All results below come from a machine-learned surrogate that estimates what the named method would give; none is a calculation or measurement. Some random noise has been added.

We report the estimated HSE06 pair binding energy for Mo on the Ge sublattice in the first coordination shell of Te on a host lattice site in germanium (remark: all defects neutral) as about 1.8 eV.
Entry for SiGe, ordered as zinc blende (the real alloy is random) with the Au-on-Si substitution sitting right next to Na substituting for Si: estimated HSE06 neutral complex binding energy = 1.04 eV.
The estimated r2SCAN functional places the interface segregation energy for an interface between Au and Si(111) containing a substitutional As atom (remark: an idealized interface) at about -1.00 eV.
Turning to Li at an interstitial site in the interfacial region of Mo3Ge/SiGe(110) (remark: an idealized interface), the estimated r2SCAN interface segregation energy (referenced to the dopant inside the semiconductor, negative if the best interface site attracts it) amounts to -0.9 eV.
In estimated HSE06, the association energy (energy released on pairing, with all species neutral) associated with an extra Mo atom between lattice sites and interstitial Cl in adjacent positions in the SiC (F-43m) lattice is about 2.0 eV.
With estimated HSE06, the binding energy (neutral pair relative to its separate neutral parts, positive if bound) for the nearest-neighbour configuration of Hf occupying one Si site and Sc substituting for Si in SiGe (F-43m) is 0.39 eV.
